Estimates for ideal, clean interfaces

{"formula": "film of hexagonal V2AlC(0001) on hexagonal ZnO(11-20)", "xc": "ML-r2SCAN+rVV10", "remark": "this method failed a lab check: work of separation", "interfacial work of separation [J/m2]": 4}
{"formula": "film of antifluorite Rh2P(110) on orthorhombic ScGe(111)", "xc": "ML-r2SCAN+rVV10", "interfacial work of separation [J/m2]": 2.6}
{"formula": "film of tetragonal TiAl(001) on tetragonal AlInAs2(100) [zincblende (110)]", "xc": "ML-r2SCAN+rVV10", "remark": "this method failed a lab check: work of separation", "interfacial work of separation [J/m2]": 3}
{"formula": "film of monoclinic TaAs2(10-1) on 3C-Ag(100)", "xc": "ML-r2SCAN+rVV10", "interfacial work of separation [J/m2]": 1.6}
{"formula": "film of monoclinic BaBiO3(010) on rhombohedral CdCN2(01-12)", "xc": "ML-r2SCAN+rVV10", "interfacial work of separation [J/m2]": 1}
{"formula": "film of hexagonal NbAu2(10-10) on ε-ZnO2H2(010)", "xc": "ML-r2SCAN+rVV10", "remark": "this method failed a lab check: work of separation", "interfacial work of separation [J/m2]": 2.3}
{"formula": "CaO(001) (rock salt type)/Pt3Sn(111) interface", "xc": "ML-r2SCAN+rVV10", "remark": "this method failed a lab check: a work of adhesion's change between two substrates", "interfacial work of separation [J/m2]": 1}
{"formula": "film of orthorhombic AuSn4(110) on cubic ScAl3(100)", "xc": "ML-r2SCAN+rVV10", "interfacial work of separation [J/m2]": 1.9}
{"formula": "film of tetragonal InBi(001) on tetragonal ZnP2(001)", "xc": "ML-r2SCAN+rVV10", "remark": "this method failed a lab check: work of separation", "interfacial work of separation [J/m2]": 0.7}
{"formula": "P-3m1 CaZn2As2(10-11) on P-3m1 SrMg2Sb2(0001)", "xc": "ML-r2SCAN+rVV10", "interfacial work of separation [J/m2]": 0.8}
{"formula": "film of cubic TiRu(110) on orthorhombic KAs(001)", "xc": "ML-r2SCAN+rVV10", "remark": "this method failed a lab check: work of separation", "interfacial work of separation [J/m2]": 1.6}
{"formula": "film of cubic ZrN(100) on cubic Nb3Al2C(100)", "xc": "ML-r2SCAN+rVV10", "interfacial work of separation [J/m2]": 3.2}
{"formula": "P63/mmc Cd(0001) on P42/nmc Nb4O5(100)", "xc": "ML-r2SCAN+rVV10", "interfacial work of separation [J/m2]": 2}
{"formula": "film of tetragonal Mo2N(100) on hexagonal PtSn(10-10)", "xc": "ML-r2SCAN+rVV10", "interfacial work of separation [J/m2]": 2.3}
{"formula": "film of tetragonal HfH2(101) on monoclinic Ca3V2O8(100)", "xc": "ML-r2SCAN+rVV10", "remark": "this method failed a lab check: work of separation", "interfacial work of separation [J/m2]": 1.4}
{"formula": "Y2Si2O7(111) (thortveitite type)/Sc(0001) interface", "xc": "ML-r2SCAN+rVV10", "remark": "this method failed a lab check: a work of adhesion's change between two substrates", "interfacial work of separation [J/m2]": 1.7}
{"formula": "I4/mmm NbPd3(001) on C2/m Ni3Sn4(001)", "xc": "ML-r2SCAN+rVV10", "interfacial work of separation [J/m2]": 3.3}
{"formula": "film of cubic Ba2MgWO6(100) on cubic GaP(110)", "xc": "ML-r2SCAN+rVV10", "interfacial work of separation [J/m2]": 0.8}
{"formula": "film of cubic HfW2(110) on cubic MgPd(110)", "xc": "ML-r2SCAN+rVV10", "interfacial work of separation [J/m2]": 3.5}
{"formula": "film of fcc Cu(111) on rutile-type RuO2(110)", "xc": "ML-r2SCAN+rVV10", "interfacial work of separation [J/m2]": 2}
{"formula": "IrO2(110) (rutile type)/Os(0001) interface", "xc": "ML-r2SCAN+rVV10", "remark": "this method has passed no lab check, and failed one on pairs that react", "interfacial work of separation [J/m2]": 2.7}
{"formula": "film of cubic Ca(100) on orthorhombic ZrGe2(021)", "xc": "ML-r2SCAN+rVV10", "interfacial work of separation [J/m2]": 2}
{"formula": "LiYF4(101) (scheelite type)/Ni(001) interface", "xc": "ML-r2SCAN+rVV10", "remark": "this method failed a lab check: a work of adhesion's change between two substrates", "interfacial work of separation [J/m2]": 0.6}
{"formula": "film of sulvanite-type Cu3VSe4(110) on orthorhombic BaB2Se6(001)", "xc": "ML-r2SCAN+rVV10", "interfacial work of separation [J/m2]": 0.5}